# Approximate values from a learned model for possibly hypothetical materials

GaSc3O6 in Ia-3, #206
functional: ML-r²SCAN
ΔE_f: -3.37 eV per atom

Li2SiO3(100) (lithium metasilicate structure)/Mo(110) interface
functional: ML-r²SCAN+rVV10 with HSE06 band edges
φ_Bn: 2.54 eV

V5Si3 on CdSe(0001)
functional: ML-r²SCAN
specific interface energy γ_i: 1.10 J/m^2

MoCa deposited on a-HfO2
functional: ML-r²SCAN
remark: a learned potential made the glass; this method failed a lab check
gate electrode EWF: 3.27 eV

a-Hf0.9Ho0.1O1.95/4H-SiC
functional: ML-r²SCAN with hybrid band edges
remark: a learned potential made the glass; this method failed a lab check; 4f levels left out
conduction-edge offset (Hf0.9Ho0.1O1.95 relative to 4H-SiC): 0.82 eV

MoB2(01−12) (rhombohedral MoB2 structure)/Mo(110) interface
functional: ML-r²SCAN+rVV10
remark: this method failed a lab check
separation work: 4.48 J/m^2

orthorhombic RuSb2(110) grown on tetragonal CuAlSe2(101)
functional: ML-r²SCAN+rVV10 with HSE06 band edges
barrier height for holes going from RuSb2 to CuAlSe2: 0.50 eV

Sr6Y2Al4O15 in P2/c, Br on O's site
functional: ML-r²SCAN with HSE06 band edges
remark: further charges may be stable
(0/−) charge transition level above the VBM: 5.24 eV

WMnVFeO8 in P-1, #2
functional: ML-r²SCAN
B_0: 116 GPa

monolayer MoS2 on PtTe2
functional: ML-r²SCAN+rVV10
ideal work of separation (unrelaxed): 0.28 J/m^2

amorphous HfO2–Sc2O3–La2O3 (92.5 mol% HfO2, 4.3 mol% Sc2O3, 3.2 mol% La2O3)
functional: ML-r²SCAN
remark: a learned potential made the glass
low-frequency dielectric constant: 19.6

Hg0.5625Zn0.4375Te/Cd0.25Mg0.75Se0.25Te0.75 on MgTe(001)
functional: ML-HSE06+SOC
remark: this method failed a lab check
barrier height for holes going from Hg0.5625Zn0.4375Te to Cd0.25Mg0.75Se0.25Te0.75: 0.86 eV

amorphous Zr0.82Y0.18O0.49N0.95
functional: ML-r²SCAN+rVV10
remark: a learned potential made the glass
mass density ρ_m: 5.45 g/cm³

Sr2Sn in Pnma, Sb on Sn's site
functional: ML-r²SCAN with HSE06 band edges
remark: further charges may be stable
(+/0) charge transition level above the VBM: 0.57 eV

LiNaBa2P2O8 in P31c, #159
functional: ML-r²SCAN
electronic dielectric constant: 2.75

HgS in P3_221, #154, substitutional Tb impurity at the Hg site, optimal growth conditions for forming the defect
functional: ML-r²SCAN+rVV10 with HSE06 band edges
remark: further charges may be stable
midgap formation energy: 1.00 eV